Surrogate-model predictions

Task: estimate the estimated r2SCAN+rVV10 result for rhombohedral As(0001) deposited on cubic PrB$_6$(111).
Answer: interface separation energy 0.55 J/m^2

Task: estimate the estimated r2SCAN+rVV10 result for orthorhombic Cu$_2$SnTe$_3$(101) deposited on hexagonal CuS(0001).
Answer: interface separation energy 0.8 J/m^2

Task: estimate the estimated r2SCAN+rVV10 result for hexagonal SrAg$_5$(10-10) deposited on rock-salt HoS(100).
Answer: interface separation energy 1.34 J/m^2

Q: What does estimated r2SCAN+rVV10 give for Pm-3m NdHg(100) on Fm-3m TiC(100)?
A: The interface separation energy is 2.16 J/m^2.

Q: What does estimated r2SCAN+rVV10 give for cubic YPd$_3$(110) deposited on bcc Nb(111)?
A: The interface separation energy is 4.22 J/m^2.

Q: What does estimated r2SCAN+rVV10 give for cubic ThN(100) deposited on cubic Ir(111)?
A: The interface separation energy is 3.69 J/m^2.

Task: estimate the estimated r2SCAN+rVV10 result for orthorhombic P$_2$O$_5$(100) deposited on c-BN(110).
Answer: interface separation energy 0.55 J/m^2

Q: What does estimated r2SCAN+rVV10 give for L10 NbIr(100) deposited on tetragonal MoSi$_2$(001)?
A: The interface separation energy is 4.8 J/m^2.

Q: What does estimated r2SCAN+rVV10 give for cubic AgBr(100) deposited on rhombohedral Ba$_3$Nb$_2$O$_8$(01-12)?
A: The interface separation energy is 0.56 J/m^2.

Q: What does estimated r2SCAN+rVV10 give for fcc Pd(111) deposited on cubic AlAs(111)A (remark: this method failed a lab check: work of separation)?
A: The interface separation energy is 2.69 J/m^2.

Q: What does estimated r2SCAN+rVV10 give for 413 MAX phase AlTi$_4$N$_3$(0001) deposited on cubic PbSe(111) (remark: this method failed a lab check: work of separation)?
A: The interface separation energy is 2.51 J/m^2.

Q: What does estimated r2SCAN+rVV10 give for L12 Ni$_3$Si(110) deposited on scheelite-type SrZnF$_4$(101) (remark: this method failed a lab check: work of separation)?
A: The interface separation energy is 1.3 J/m^2.

Q: What does estimated r2SCAN+rVV10 give for cubic Cs$_2$TeCl$_6$(110) deposited on c-BN(100)?
A: The interface separation energy is 0.29 J/m^2.

Task: estimate the estimated r2SCAN+rVV10 result for cubic TiW(111) [bcc (111)] deposited on monoclinic Pd$_7$Se$_2$(001).
Answer: interface separation energy 5.08 J/m^2

Task: estimate the estimated r2SCAN+rVV10 result for tetragonal BiOF(001) deposited on cubic Si(110).
Answer: interface separation energy 0.95 J/m^2

Q: What does estimated r2SCAN+rVV10 give for cubic VN(100) deposited on orthorhombic CrB(010)?
A: The interface separation energy is 5.58 J/m^2.

Task: estimate the estimated r2SCAN+rVV10 result for hexagonal Ti$_2$AlC(0001) deposited on monoclinic LaTaO$_4$(100) (remark: this method failed a lab check: work of separation).
Answer: interface separation energy 2.11 J/m^2

Task: estimate the estimated r2SCAN+rVV10 result for bcc Li(110) deposited on monoclinic Ta$_2$Te$_3$(20-1).
Answer: interface separation energy 1.32 J/m^2

Q: What does estimated r2SCAN+rVV10 give for hexagonal Sc$_2$O$_2$S(0001) deposited on 6H SiC(0001)A?
A: The interface separation energy is 3.9 J/m^2.

Task: estimate the estimated r2SCAN+rVV10 result for cubic TaN(100) deposited on cubic LaMg$_2$(100).
Answer: interface separation energy 2.1 J/m^2

Task: estimate the estimated r2SCAN+rVV10 result for β-Ta$_2$N(0001) deposited on hexagonal Re(10-10).
Answer: interface separation energy 6.53 J/m^2

Q: What does estimated r2SCAN+rVV10 give for cubic HfO$_2$(110) deposited on orthorhombic MgSiN$_2$(010)?
A: The interface separation energy is 1.83 J/m^2.

Q: What does estimated r2SCAN+rVV10 give for cubic PdCu$_3$(110) deposited on hexagonal Ho(10-10)?
A: The interface separation energy is 3.73 J/m^2.

Task: estimate the estimated r2SCAN+rVV10 result for C15 NdMg$_2$(111) deposited on antiperovskite Ti$_3$InN(110).
Answer: interface separation energy 2.75 J/m^2